{"formula": "Fe3CoRh4", "sg": "Im-3m", "xc": "ML-r²SCAN", "bulk modulus B0 [GPa]": 217}
{"formula": "MgAgRbO2", "sg": "#21", "xc": "ML-r2SCAN+rVV10", "electron effective mass m* [m₀]": 0.66}
{"formula": "SbS2", "sg": "#12", "case": "point defect B(Sb)", "xc": "an ML model of the study of a defect (r2SCAN+rVV10, against HSE06's band edges)", "remark": "further charges may be stable", "defect formation energy (DFE) with EF at the center of the band gap, under defect-favoring growth conditions [eV]": 1.58}
{"formula": "film of Hf2Er2O7 on Ge", "xc": "ML-r2SCAN with hybrid band edges", "remark": "a learned potential made the glass; this method failed a lab check; 4f levels left out", "CBO (Hf2Er2O7 relative to Ge) [eV]": 2.78}
{"formula": "CdIn4S3", "sg": "C2/m", "case": "(510) surface", "xc": "ML-r2SCAN+rVV10", "WF [eV]": 4.00}
{"formula": "amorphous Ge71B29 oxynitride with 18% N", "xc": "ML-r2SCAN+rVV10", "remark": "a learned potential made the glass", "Young's modulus (Y) [GPa]": 55}
{"formula": "crystalline HfTaC2 on top of HfO2, with 4.5 interfacial O atoms per nm²", "xc": "ML-r²SCAN", "remark": "a learned potential made the glass", "unrelaxed work of separation [J/m2]": 3.42}
{"formula": "K5RbSi12O27", "sg": "#150", "xc": "ML-r2SCAN+rVV10", "formation energy from the elements [eV/atom]": -2.89}
{"formula": "F/In0.3125Ga0.6875As0.9375P0.0625 heterostructure, strained to Ge (110)", "xc": "ML-HSE06 + spin-orbit coupling", "remark": "this method failed a lab check", "VBO (F relative to In0.3125Ga0.6875As0.9375P0.0625) [eV]": -1.09}
{"formula": "CdSe4O13", "sg": "C2/c", "xc": "ML-r²SCAN", "optical dielectric constant": 2.91}
{"formula": "BMo", "sg": "#65", "xc": "ML-r²SCAN", "remark": "without LO-TO splitting", "maximum zone-center phonon frequency (no LO-TO splitting) [cm-1]": 715}
{"formula": "monolayer SnSe on Co(0001)", "xc": "ML-r2SCAN+rVV10 with HSE06 band edges", "remark": "this method failed a lab check", "electron Schottky barrier [eV]": 0.72}
{"formula": "Pb4As2Se(116) surface", "sg": "#139", "xc": "ML-r2SCAN+rVV10", "surface energy σ [J/m2]": 0.40}
{"formula": "crystalline Zr3WN4 on top of ZrO2, with 2 interfacial O atoms per nm²", "xc": "ML-r²SCAN", "remark": "a learned potential made the glass; this method failed a lab check", "effective work function of the metal on the dielectric [eV]": 3.63}
{"formula": "amorphous Al2O3-SiO2-Y2O3 (38.7 mol% SiO2 and 2.4 mol% Y2O3, balance Al2O3)", "xc": "ML-HSE", "remark": "a learned potential made the glass", "estimated electronic gap counting tail states [eV]": 5.46}
{"formula": "amorphous Al0.91Mg0.09O0.41N0.7", "xc": "ML-r2SCAN with HSE06's shift", "remark": "a learned potential made the glass; this method failed a lab check", "estimated Tauc-plot optical bandgap [eV]": 3.92}